# Approximate values from a learned model for possibly hypothetical materials (not first-principles results)

the interface of Cd0.5625Mg0.4375S0.5Se0.5 with Zn0.125Mg0.875S0.0625Se0.9375, strained to In0.5Al0.5As (001) was studied in ML-HSE06+SOC (remark: this method failed a lab check), where its valence band offset (first layer relative to the second layer) equals 0.16 eV.
Al2VSe4 (space group P-3m1) was studied in ML-r2SCAN and r2SCAN+rVV10, where its static k value equals 7.9.
The interchange of one Mn atom and one Sc atom in Sc5Mn3C (space group P63/mcm) (charge: 0) was studied in ML-DFT (r2SCAN), where its formation energy of a close antisite pair equals 1.22 eV.
The (20-1) surface of Fr2ZrSe3 (space group C2/m) was studied in ML-DFT (r2SCAN), where its surface formation energy equals 0.18 J/m2.
Within ML-r2SCAN+rVV10, Ba6AlTe3N7 (space group P-1) is found to have a hole effective mass m_h* of 2.08 m_e.
Within ML-DFT (r2SCAN), Tm on InP(001) is found to have an areal energy density of the interface of -3.43 J/m2.
Bi(0001) on MgTiO3(0001) (ilmenite structure) was studied in ML-r2SCAN+rVV10 (remark: this method failed a lab check), where its interface separation energy equals 0.39 J/m2.
La in Ni at 550 K was studied in ML-DFT (r2SCAN), where its free energy of grain boundary segregation equals -2.20 eV.
Within ML-DFT (r2SCAN), CdPuO4 (space group Cmmm) is found to have an electron effective mass m* of 3.9 m_e.
Within an ML model of a learned potential, non-crystalline Si0.77Sc0.23OxNy (N/(N+O) = 0.4) is found to have a specific mass of 2.89 g/cm³.
the Tm3BO6(310) surface (space group Cmc21) was studied in ML-DFT (r2SCAN) (remark: 4f levels left out), where its ionisation energy equals 5.57 eV.
YSiCN (space group P3m1) was studied in ML-DFT (r2SCAN), where its B_0 equals 179 GPa.
the BaIn2GaFeO7(11-20) surface (space group P3m1) (from the bulk band edges) was studied in ML-hybrid DFT (HSE06), where its ionisation energy equals 6.47 eV.
Within ML-DFT (r2SCAN), UCo6Si6 (space group P6/mmm) is found to have an elastic shear modulus of 127 GPa.
C4H3NO3 (space group P21/c) was studied in ML-r2SCAN, without spin-orbit coupling, over all directions, where its electron effective mass m* equals 4.0 m_e.
the interface of SiGe (37.5% Ge) with Sn, strained to Ge (001) was studied in ML-HSE06+SOC (remark: this method failed a lab check), where its conduction band offset (second layer relative to the first layer) equals 0.43 eV.
Within ML-DFT (r2SCAN), the Lu3InN2(10-10) surface (space group P63/mmc) is found to have an E_vac − E_F of 3.10 eV.
Within ML-DFT (r2SCAN), TaVAg10Te8F4 (space group Amm2) (remark: without LO-TO splitting) is found to have a highest-frequency Γ mode without LO–TO splitting of 409 1/cm.
the LaYZrN(100) surface (space group I-42d) was studied in ML-DFT (r2SCAN), where its ΔE_O* (r2SCAN) equals -3.66 eV.
YScO3(001) covered by Sr2GeSe4(100) was studied in ML-r2SCAN+rVV10 (remark: this method failed a lab check), where its work of separation per unit area equals 0.79 J/m2.
Within ML-DFT (r2SCAN), Ag6TeO6 (space group R-3) (at 300 K) is found to have an isotopically pure lattice thermal conductivity of 0.87 W/m·K.
the TbN(100)/Ge(100) interface, fit 2 was studied in ML-r2SCAN+rVV10 with HSE06 band edges (remark: 4f levels left out), where its valence band offset (film relative to the substrate) equals -0.96 eV.
amorphous Si55Ba23B22 oxide was studied in ML-r2SCAN+rVV10 (remark: a learned potential made the glass), where its gravimetric density equals 3.18 g/cm³.
Within ML-r2SCAN+rVV10, 1L PbI2/TiSe2 is found to have a W_ad (unrelaxed) of 0.20 J/m2.